Rough figures, taken from calculations and perturbed at random

monoclinic HfO2, Zr_Hf–V_O complex
functional: approximate HSE06 hybrid DFT
binding energy of the complex (positive if bound) for (Zr_Hf–V_O)⁻² from Zr_Hf⁻¹ + V_O⁻¹: 0.28 eV

4H-SiC, N_C–H_i complex
functional: approximate HSE06 hybrid DFT
binding energy of the complex (positive if bound) for p-type limit, E_F = E_v: -0.48 eV

alpha-Al2O3, N_O–Si_Al complex
functional: approximate HSE06 hybrid DFT
binding energy of the complex (positive if bound) for (N_O–Si_Al)⁺¹ from N_O⁰ + Si_Al⁺¹: 0.99 eV

diamond cubic Si [Fd-3m], Ge on Si's site next to Zn on Si's site
functional: approximate HSE06 hybrid DFT
binding energy of the complex (positive if bound) for (Ge_Si–Zn_Si)⁰ from Ge_Si⁰ + Zn_Si⁰: 0.36 eV

gallium nitride GaN, In_Ga–Mn_Ga complex
functional: approximate HSE06 hybrid DFT
binding energy of the complex (positive if bound) for n-type limit, E_F = E_c: 0.25 eV

alpha-quartz SiO2, Mg_Si–H_i complex
functional: approximate HSE06 hybrid DFT
remark: the host may rearrange around Mg_Si–H_i(+2); the host may rearrange around Mg_Si(+1); a lower state of Mg_Si(+1) may be missing
binding energy of the complex (positive if bound) for (Mg_Si–H_i)⁺² from Mg_Si⁺¹ + H_i⁺¹: 0.88 eV